At the ML-r2SCAN level, Mn2CuPt3 [Pmc21] shows a mass density of 15 g/cm³.

According to ML-r2SCAN+rVV10, MgSbF5 [#2] (at a temperature of 300 K) has a percentage of lattice thermal conductivity from wave-like tunnelling of 27.